Estimated by a model fitted to DFT

At the surrogate HSE06 level, the Ba_Al–Re_Al pair in sapphire (alumina) (remark: shallow levels aren't counted) shows a donor ionization energy (0/+) of 4.67 eV.
According to ML-estimated HSE06, the Si_N–Vac_Ga pair in wurtzite gallium nitride [P63mc] (remark: shallow levels aren't counted) has a (4+/5+) charge transition level below the CBM of 3.17 eV.
At the surrogate HSE06 level, the Ta_Hf–Te_O pair in m-hafnium oxide (remark: shallow levels aren't counted) shows a (3+/5+) charge transition level below the CBM of 4.61 eV.
At the ML-predicted HSE06 level, a complex of silicon-site beryllium and silicon-site vanadium in 4H-silicon carbide [P63mc] (remark: shallow levels aren't counted) shows a (3-/2-) charge transition level below the CBM of 0.02 eV.